Machine-learning estimates, not calculations

When B on In's site next to C on O's site in bixbyite In2O3 (Ia-3) is calculated with ML-estimated HSE (remark: shallow levels aren't counted), the charge-state transition level (4+/2+) under the CBM is 0.25 eV.